| Compound | Symmetry | System | Theory | Remark | Result |
|---|---|---|---|---|---|
| Fd-3m LiZn(100) on C2/m In2Ge2O7(010) | - | - | ML-r2SCAN+rVV10 with HSE06 band edges | this method failed a lab check | Φ_Bp 4.0 eV |
| CuTiCSe | P-3m1 | - | ML-DFT (r2SCAN) | - | figure of merit ρλ along the optimal transport axis 14 ×10⁻¹⁶ Ω m² |
| Co₂NbAl | Fm-3m, no. 225 | neutral vacancy on the cobalt sublattice, Co-rich | ML-DFT (r2SCAN) | - | net magnetic moment change Δμ -3.3 μ_B |
| P4₂/nmc ZrO₂(100) with a P-3m1 SnS₂(0001) overlayer, coincidence cell 2 | - | - | ML-r2SCAN+rVV10 with HSE06 band edges | - | conduction-band edge of SnS₂ above that of ZrO₂ -3.9 eV |